Output of a DFT surrogate for materials that may not exist (not first-principles results):

Calculations on a cubic Al(100) contact on cubic KCl(100) with ML-r2SCAN+rVV10 with HSE06 band edges (remark: this method failed a lab check) yield an n-SBH of 3.1 eV.
With ML-r2SCAN+rVV10 with HSE06 band edges, we obtain for a monoclinic Ta2Se3(10-1) contact on rhombohedral KLaO2(10-14) (remark: this method failed a lab check) an n-SBH of 3.8 eV.
Calculations on a cubic HfRu(110) contact on orthorhombic ScAlO3(100) with ML-r2SCAN+rVV10 with HSE06 band edges (remark: this method failed a lab check) yield an n-SBH of 2.1 eV.
Calculations on a trigonal SiTe2(01-11) contact on Ag3SbO4(100) [P-43n] with ML-r2SCAN+rVV10 with HSE06 band edges (remark: this method failed a lab check) yield an n-SBH of -0.2 eV.
Calculations on a cubic PrH2(111) contact on orthorhombic Sr2Ge(100) with ML-r2SCAN+rVV10 with HSE06 band edges (remark: this method failed a lab check; 4f levels left out) yield an n-SBH of 0.3 eV.
Calculations on a monoclinic Ir4Si5(100) contact on hexagonal GaN(11-20) with ML-r2SCAN+rVV10 with HSE06 band edges (remark: this method failed a lab check) yield an n-SBH of 1.0 eV.
With ML-r2SCAN+rVV10 with HSE06 band edges, we obtain for a hexagonal V2AlC(0001) contact on tetragonal MgSb2O6(100) (remark: this method failed a lab check) an n-SBH of -0.3 eV.
Calculations on a cubic TiIr3(110) contact on orthorhombic BiInO3(010), fit 2 with ML-r2SCAN+rVV10 with HSE06 band edges (remark: this method failed a lab check) yield an n-SBH of 1.8 eV.
With ML-r2SCAN+rVV10 with HSE06 band edges, we obtain for a cubic Cr(111) contact on tetragonal NdOCl(001) (remark: this method failed a lab check; 4f levels left out) an n-SBH of 1.5 eV.
With ML-r2SCAN+rVV10 with HSE06 band edges, we obtain for a cubic Ir(110) contact on hexagonal BeO(10-10) (remark: this method failed a lab check) an n-SBH of 5.3 eV.
With ML-r2SCAN+rVV10 with HSE06 band edges, we obtain for a trigonal Sc2C(01-11) contact on orthorhombic Cu2MgSiSe4(110) (remark: this method failed a lab check) an n-SBH of 0.5 eV.
Calculations on a hexagonal WN(10-12) contact on tetragonal SnO(001) with ML-r2SCAN+rVV10 with HSE06 band edges (remark: this method failed a lab check) yield an n-SBH of -0.1 eV.
Calculations on P63/mmc Tc(0001) on Fm-3m NiO(100) with ML-r2SCAN+rVV10 with HSE06 band edges (remark: this method failed a lab check) yield an n-SBH of 2.4 eV.
With ML-r2SCAN+rVV10 with HSE06 band edges, we obtain for Fm-3m LaTe(100) on I-42d CuInSe2(110) (remark: this method failed a lab check) an n-SBH of -0.2 eV.
With ML-r2SCAN+rVV10 with HSE06 band edges, we obtain for P-6m2 NbN(10-10) on R-3m Bi2Te3(0001) (remark: this method failed a lab check) an n-SBH of 0.1 eV.
Calculations on a cubic Ti3AlN(100) contact on cubic CaO(100) with ML-r2SCAN+rVV10 with HSE06 band edges (remark: this method failed a lab check) yield an n-SBH of 1.2 eV.